Output of a DFT surrogate for possibly hypothetical materials

orthorhombic Sr3As4(010)/orthorhombic Al2TiO5(011); ML-r2SCAN+rVV10 (remark: this method failed a lab check); work of separation: 0.75 J/m²
tetragonal BaTiO3(100)/pyrochlore Lu2Sn2O7(110); ML-r2SCAN+rVV10 (remark: this method failed a lab check); work of separation: 1.54 J/m²
fcc Au(100)/tetragonal NbP(001); ML-r2SCAN+rVV10 (remark: this method failed a lab check); work of separation: 3.77 J/m²
cubic SrSe(100)/monoclinic Ba2ZnO3(001); ML-r2SCAN+rVV10 (remark: this method failed a lab check); work of separation: 0.71 J/m²
B2 ErMg(100)/WC-type MoP(10-11); ML-r2SCAN+rVV10 (remark: this method failed a lab check); work of separation: 3.55 J/m²
cubic NiAl(110)/orthorhombic NiGe(011), lattice match 3; ML-r2SCAN+rVV10 (remark: this method failed a lab check); work of separation: 2.40 J/m²
hexagonal Pt2B(0001)/TiO2(100) [P4_2/mnm]; ML-r2SCAN+rVV10 (remark: this method failed a lab check); work of separation: 0.88 J/m²
rhombohedral KHoS2(10-11)/rhombohedral AgInO2(11-20); ML-r2SCAN+rVV10 (remark: this method failed a lab check); work of separation: 0.96 J/m²
antifluorite Ir2P(110)/rhombohedral NaRhO2(10-14); ML-r2SCAN+rVV10 (remark: this method failed a lab check); work of separation: 1.95 J/m²
tetragonal AlInP2(100) [zincblende (110)]/rhombohedral TlBiS2(0001); ML-r2SCAN+rVV10 (remark: this method failed a lab check); work of separation: 0.34 J/m²
β′-NbRu(111)/tetragonal Nb5Se4(110); ML-r2SCAN+rVV10 (remark: this method failed a lab check); work of separation: 2.62 J/m²
cubic Rb2S(110)/hexagonal AgCoO2(0001), lattice match 2; ML-r2SCAN+rVV10 (remark: this method failed a lab check); work of separation: 1.39 J/m²
Pnma Co2Si(100) on Cmcm ZrSi2(001); ML-r2SCAN+rVV10 (remark: this method failed a lab check); work of separation: 4.80 J/m²
I4/mmm TiAl3(112) on F-43m GaAs(111)B; ML-r2SCAN+rVV10 (remark: this method failed a lab check); work of separation: 2.00 J/m²
tetragonal MoO2(100)/orthorhombic SrSnO3(001); ML-r2SCAN+rVV10 (remark: this method failed a lab check); work of separation: 2.10 J/m²
P-31m Ta2N(10-10) on I-42d CuInTe2(110); ML-r2SCAN+rVV10 (remark: this method failed a lab check); work of separation: 1.99 J/m²
R-3c AlF3(10-11) on Fm-3m InTe(100); ML-r2SCAN+rVV10 (remark: this method failed a lab check); work of separation: 0.48 J/m²
cubic RuS2(100)/hexagonal NaO(10-10); ML-r2SCAN+rVV10 (remark: this method failed a lab check); work of separation: 1.05 J/m²
trigonal SiTe2(10-10)/hexagonal TiB2(0001); ML-r2SCAN+rVV10 (remark: this method failed a lab check); work of separation: 3.37 J/m²
monoclinic As2Te3(001)/orthorhombic MgB7(001); ML-r2SCAN+rVV10 (remark: this method failed a lab check); work of separation: 1.80 J/m²
hexagonal CuScO2(10-10)/fcc Al(111); ML-r2SCAN+rVV10 (remark: this method failed a lab check); work of separation: 1.20 J/m²
bcc W(111)/rhombohedral Fe2O3(0001); ML-r2SCAN+rVV10 (remark: this method failed a lab check); work of separation: 3.45 J/m²
tetragonal YSi2(001)/TiSi2(111) [Fddd]; ML-r2SCAN+rVV10 (remark: this method failed a lab check); work of separation: 1.96 J/m²
cubic Si(100)/Ba3HfS5(001) [I4/mcm]; ML-r2SCAN+rVV10 (remark: this method failed a lab check); work of separation: 1.14 J/m²